| formula | symmetry | case | theory | result |
|---|---|---|---|---|
| zinc germanate (Zn₂GeO₄) | Pnma | - | ML-r²SCAN+rVV10 | mean lattice thermal conductivity with one isotope of each element at 300 K by the Boltzmann equation in r2SCAN 10.9 W/(m K) |
| CaHfSc₂Te₆ | C2/m | calculated at 300 K | ML-r2SCAN | isotopically pure lattice thermal conductivity 2.33 W/(m K) |
| MnFe3S4 | P-42m | at 300 K | ML-r2SCAN | isotopically pure lattice thermal conductivity 8.2 W/(m K) |
| NaMoAsS | R3m | - | ML-r²SCAN+rVV10 | mean lattice thermal conductivity with one isotope of each element at 300 K by the Boltzmann equation in r2SCAN 13.2 W/(m K) |
| Ba₂InS₅Sc | Cmc2₁ | calculated at 300 K | ML-r2SCAN | isotopically pure lattice thermal conductivity 2.00 W/(m K) |
| Fe₃Sb₂Ti₂ | R3m | calculated at 300 K | ML-r2SCAN | isotopically pure lattice thermal conductivity 13.7 W/(m K) |
| BaCaHgGe | F-43m | temperature: 300 | ML-r2SCAN | mean lattice thermal conductivity with one isotope of each element at 300 K by the Boltzmann equation in r2SCAN 0.69 W/(m K) |
| IrSb₂ | P2₁/c | calculated at 300 K | ML-r2SCAN | isotopically pure lattice thermal conductivity 18.9 W/(m K) |
| Be₂F₅Na | C2 | calculated at 300 K | ML-r2SCAN | isotopically pure lattice thermal conductivity 1.62 W/(m K) |
| BaF₆Te | C2/m | calculated at 300 K | ML-r2SCAN | isotopically pure lattice thermal conductivity 0.96 W/(m K) |
| BiCd₂Sb₃ | P4₁ | temperature: 300 | ML-r²SCAN+rVV10 | mean lattice thermal conductivity with one isotope of each element at 300 K by the Boltzmann equation in r2SCAN 1.63 W/(m K) |
| cadmium germanium nitride (CdGeN₂) | Pna2₁ | - | ML-r²SCAN+rVV10 | mean lattice thermal conductivity with one isotope of each element at 300 K by the Boltzmann equation in r2SCAN 27.2 W/(m K) |
| K₃La₃O₁₂RbSb₃ | Pnma | - | ML-r2SCAN | mean lattice thermal conductivity with one isotope of each element at 300 K by the Boltzmann equation in r2SCAN 1.24 W/(m K) |
| Ta(CN2)N | Pm | - | ML-r²SCAN+rVV10 | mean lattice thermal conductivity with one isotope of each element at 300 K by the Boltzmann equation in r2SCAN 12.6 W/(m K) |
| Ra3Fe2O6 | I4/mmm | at 300 K | ML-r²SCAN+U | isotopically pure lattice thermal conductivity 3.9 W/(m K) |
| BiGa₃InKNa₃Sb₁₅ | Pm | temperature: 300 | ML-r²SCAN+rVV10 | mean lattice thermal conductivity with one isotope of each element at 300 K by the Boltzmann equation in r2SCAN 0.59 W/(m K) |